Source of all values: a machine-learned model estimating the named method's output, not calculations or measurements. Some random noise has been added.

With the surrogate r2SCAN+rVV10 functional, the interfacial work of separation for Fe(110) deposited over S at a coverage of 0.67 ML on BaO-ended cubic perovskite-type BaTiO3(001) (remark: this method failed a lab check: a work of adhesion's change between two substrates) works out to 0.3 J/m2.
Going by surrogate r2SCAN, the solute segregation energy (energy with the dopant at its preferred interface site less that with it in the semiconductor) for an interstitial Cu atom at the buried interface of Pt2Ge-covered Si(001) (remark: an idealized interface) should be -1.9 eV.
The pair dissociation energy (energy needed to split the neutral pair into isolated neutral defects) obtained with surrogate HSE06 for a complex of a single Ta interstitial and one Nb atom in an interstitial position at nearest-neighbour separation in bulk 2H-WS2 is 0.91 eV.
We report the surrogate HSE06 interstitial-to-cluster binding energy for Sc at an interstitial site added to a vacancy decorated with four N on adjacent substitutional sites in silicon (remark: all defects neutral) as 1.66 eV.
The surrogate r2SCAN number for the minimum segregation energy (interface minus semiconductor interior, at the most favourable site) of a single B interstitial sitting between the NiSi film and the SiGe(110) surface (remark: an idealized interface) is about -3.2 eV.
If surrogate r2SCAN is used for an interstitial Mn atom located at the Si(111)/TiGe2 (C54) boundary (remark: an idealized interface), the resulting segregation energy per atom (most stable interface position minus a position inside the semiconductor) is -1.7 eV.
Surrogate r2SCAN+rVV10 | a film of In(101) on Al-ended AlB2(0001) (aluminium diboride structure) with N impurities at 4.3e14 cm⁻² at the interface (remark: this method has passed no lab check, and failed one on pairs that react) | relaxed work of separation (cost per unit area of detaching the film, with the impurity on the more favourable face) | 0.9 J/m2
The surrogate HSE06 value of the pair dissociation energy (energy needed to split the neutral pair into isolated neutral defects) for the Cu interstitial adjacent to a single Sn atom replacing Si in silicon is 0.1 eV.
The defect binding energy (pair and separate parts all uncharged, positive means bound) that surrogate HSE06 assigns to the Nb interstitial in the first coordination shell of substitutional Re on the Hf site in polar orthorhombic HfO2 is 6.3 eV.
The table lists the surrogate HSE06 pair binding energy for monoclinic HfO2 with a single Zr interstitial sitting right next to the S_i defect (remark: all defects neutral) as 5.2 eV.
System: Bi(0001) on tungsten carbide-type TaN(10-10) with H at a dose of 7.9e14 cm^-2 trapped beneath the film (remark: not checked against measurements); functional: surrogate r2SCAN; relaxed work of separation (cost per unit area of detaching the film, with the impurity on the more favourable face): 0.21 J/m2.
Result for a defect pair in germanium with one Re atom in place of a host Ge atom next to a single Cr interstitial, surrogate HSE06 level, neutral-pair binding energy: 2.3 eV.
The value we adopt for the surrogate HSE06 attachment energy (one extra neutral interstitial joining a neutral cluster, positive if bound) of one Cl atom in an interstitial position bound to a vacancy decorated with one Zn on adjacent substitutional sites in silicon is 4.14 eV.
This section concerns Sn on the Ge sublattice where NiGa meets Ge(001) (remark: an idealized interface), whose segregation energy (energy change on moving the dopant from inside the semiconductor to its most stable interface site) in surrogate r2SCAN is about -0.51 eV.
Estimated binding energy (drop in energy from two distant neutral defects to one neutral pair) for one B atom in place of a host Mo atom immediately neighbouring an added Nb atom on top of the layer in monolayer MoSe2 (surrogate HSE06): 5.18 eV.
The surrogate HSE06 functional places the binding energy (neutral pair relative to its separate neutral parts, positive if bound) for interstitial Sc next to a single Ta interstitial in zinc-blende AlAs at 1.06 eV.
Evaluating the interfacial dopant segregation energy for substitutional N on the Si site at the boundary between Si(110) and a film of Au (remark: an idealized interface) with surrogate r2SCAN gives about -1.9 eV.
